These calculated values have been blurred a little, so none is exact.

At the approximate r²SCAN level, the minimum computed energy of the pair at 4.54 Å relative to the pair at its shortest separation (total charge +1) for substitutional As on the N site paired with substitutional C on the Ga site in GaN (remark: As_N–C_Ga(+1) can rearrange into a lower defect; As_N–C_Ga can rearrange into a lower defect) is about 1.7 eV.
Using approximate HSE06, we find that the trap level E$_{t}$ − E$_{v}$ (2−/3−) for substitutional Zn on the Ga site paired with a vacant Ga site in GaN (remark: Zn_Ga–v_Ga can rearrange into a lower defect) is 2.1 eV.
In the case of the F interstitial paired with the F interstitial in alpha-quartz SiO$_{2}$ (P3$_{2}$21) (remark: the host may rearrange around F_i–F_i(0)), the trap depth E$_{c}$ − E$_{t}$ (0/2−) from approximate HSE06 is about 4.51 eV.
Turning to substitutional Al on the Si site paired with substitutional Ge on the Si site in beta-Si$_{3}$N$_{4}$ (P6$_{3}$/m), the approximate HSE06 E$_{bind}$ (positive means attraction) for neutral pair from neutral constituents amounts to about 0.16 eV.
Next is La on Sr's site next to a vacancy of Sr in tetragonal SrTiO3 (I4/mcm) (remark: sensitive to the host's soft mode; the perfect host can distort, which the reference lacks; the host may rearrange around v_Sr(0)), where approximate HSE06 puts the E$_{bind}$ (positive means attraction) for neutral pair from neutral constituents at about 2.1 eV.
Density functional theory with approximate r²SCAN puts the vacancy–solute binding energy (positive values indicate attraction) for Re migration by the vacancy mechanism in Mo (Im-3m, bcc, on Mo's site, paired with a vacancy of Mo) at about 0.2 eV.
Estimated free energy of grain boundary segregation for P in Mo at 600 K (approximate r²SCAN): about -1.91 eV.
The band offset CBM(second layer) − CBM(first layer) for the AlAs$_{1-x}$Sb$_{x}$ (x = 0.6875)/In$_{x}$Ga$_{1-x}$As (x = 0.625) heterojunction, pseudomorphic on InP(001), according to approximate HSE06 with spin–orbit coupling, is -1.15 eV.
Using approximate r²SCAN, we find that the E$_{bind}$ (positive means attraction) for (Ga$_{Si}$–Li$_{i}$)$^{×}$ from Ga$_{Si}$′ + Li$_{i}^{•}$ for a substitutional Ga atom paired with the Li interstitial in Si is 0.87 eV.
The approximate HSE06 prediction for the bulk-to-interface segregation energy ΔE$_{seg}$ (In$_{0.5}$Al$_{0.5}$P bulk reference) of B in place of Al, Ga or In at the interface of In0.5Al0.5P on In0.5Ga0.5P(001) (1.55×10¹⁴ per cm²) is -0.1 eV.
